Surrogate-model predictions.

Pb0.5Ba0.5SnO3/KNbO3 heterostructure grown on PbSnO3(001) / an ML model of a dielectric-dependent hybrid+SOC (remark: this method failed a lab check) / conduction band offset of KNbO3 with respect to Ba0.5Pb0.5SnO3: -0.18 eV
tetragonal Th4HfC5 (I4/mmm) / ML-r2SCAN meta-GGA / electron-phonon resistivity at 300 K: 68 micro-ohm cm
hexagonal ZnTe (P63mc), N_Te defect / ML-r²SCAN with HSE06 band edges (remark: further charges may be stable) / (-1/0) level relative to the valence band maximum: 0.08 eV
GaN with an a-Zr0.7Si0.3O1.22N0.52 overlayer / ML-r²SCAN with hybrid band edges (remark: a learned potential made the glass; this method failed a lab check) / conduction band offset (Zr0.7Si0.3O1.22N0.52 minus GaN): 1.21 eV